Surrogate-model predictions

surrogate HSE06 gives a nearest-neighbor pair of scandium on the silicon site and a silver atom occupying a carbon site in 4H-SiC (P63mc) a binding energy associated with Ag_C(+1) + Sc_Si(0) → Ag_C–Sc_Si(+1) of 1.87 eV.
ML-estimated HSE06 predicts that the C_Hf-Li_i complex in monoclinic HfO2 (P21/c) has a binding energy (Fermi level at the host's own trapped hole's level) of 0.58 eV.
ML-predicted HSE06 gives an extra H atom between lattice sites immediately neighbouring a single K atom replacing Al in α-Al2O3 (R-3c) a complex binding energy, K_Al(-2) + H_i(-1) → K_Al–H_i(-3) of -0.46 eV.
ML-HSE06 predicts that a nearest-neighbor pair of Se substituting for Si and a Ga_Si substitution in silicon has a pair binding energy (Ga_Si(-1) + Se_Si(+1) → Ga_Si–Se_Si(0)) of 0.99 eV.